Estimated by a model fitted to DFT

A complex of a Na_Si substitution and platinum on the silicon site in diamond cubic Si [Fd-3m] was studied in ML-estimated HSE06, where its binding energy for Na_Si(-1) + Pt_Si(0) → Na_Si–Pt_Si(-1) equals 1.82 eV.
Within surrogate HSE06, La substituting for Ca adjacent to Mo on the Ca sublattice in CaF2 [Fm-3m] is found to have a fixed-charge binding energy for La_Ca(+1) + Mo_Ca(0) → La_Ca–Mo_Ca(+1) of 0.21 eV.
P substituting for Ga paired with the Ge-on-Ga substitution at nearest-neighbour distance in zinc-blende GaAs was studied in estimated HSE06, where its defect-pair binding energy for Ge_Ga(+1) + P_Ga(+2) → Ge_Ga–P_Ga(+3) equals -0.58 eV.
Substitutional P on the La site directly beside the P_La substitutional defect in rhombohedral LaAlO3 was studied in ML-predicted HSE06, where its complex binding energy, P_La(0) + P_La(+2) → P_La–P_La(+2) equals 1.9 eV.
A complex of substitutional Al on the Ti site and P on the O sublattice at nearest-neighbour separation in rutile TiO2 [P42/mnm] was studied in ML-estimated HSE06, where its binding energy, neutral complex from neutral partners equals 2.33 eV.
Within ML-predicted HSE06, the first-neighbour pair formed by one Sc atom in place of a host Si atom and a single O interstitial in 4H-SiC is found to have a binding energy, neutral complex from neutral partners of 1.33 eV.
Within surrogate HSE06, the As_O substitutional defect and the C_Si substitutional defect on neighbouring sites in α-quartz SiO2 is found to have a pair binding energy at total charge +2 of 3.63 eV.
Interstitial Mn next to an interstitial Cr atom in cubic InP [F-43m] was studied in surrogate HSE06, where its binding energy of the complex formed via Cr_i(+1) + Mn_i(0) → Cr_i–Mn_i(+1) equals 0.68 eV.
A single Si atom replacing Ga and a single Ga vacancy on neighbouring sites in wurtzite GaN was studied in ML-predicted HSE06, where its binding energy, neutral complex from neutral partners equals 2.66 eV.
Within estimated HSE06, substitutional rhenium on the molybdenum sublattice next to interstitial sulfur in 2H-MoS2 [P63/mmc] is found to have a complex binding energy for total charge +1 of 0.41 eV.
Within estimated HSE06, the C-on-O substitution as a nearest neighbour of an extra Cl atom between lattice sites in bixbyite In2O3 [Ia-3] is found to have a binding energy (attraction positive) for C_O(+2) + Cl_i(+1) → C_O–Cl_i(+3) of 0.05 eV.
Be at a Si site beside Al replacing a Ge atom in zinc-blende SiGe [F-43m] (an ordered alloy) was studied in ML-estimated HSE06, where its binding energy in the neutral charge state equals -0.18 eV.
Fe at a Zr site paired with Zn in place of one Zr atom in Hf0.5Zr0.5O2 in hafnia's polar orthorhombic form, with Hf and Zr in alternate (001) planes was studied in ML-HSE06, where its binding energy of the complex formed via Fe_Zr(+1) + Zn_Zr(0) → Fe_Zr–Zn_Zr(+1) equals 0.47 eV.
Within ML-predicted HSE06, the first-neighbour pair formed by one Ti atom in place of a host Hf atom and one Re atom in place of a host Si atom in hafnon, HfSiO4 is found to have a binding energy with the Fermi level at the conduction band's bottom of -1.05 eV.
Within ML-predicted HSE06, Ca on Ge's site next to interstitial Co in rutile GeO2 is found to have a E_B (neutral) of 6.06 eV.
Sc on Al's site next to a vacancy of O in α-Al2O3 was studied in ML-estimated HSE06, where its pair binding energy (Sc_Al(0) + v_O(-1) → Sc_Al–v_O(-1)) equals 1.58 eV.